Machine-learning estimates for real and hypothetical materials

Task: estimate the ML-r2SCAN+rVV10 result for Al2GaCu11Pd6 [R-3m, #166].
Answer: formation energy -0.26 eV per atom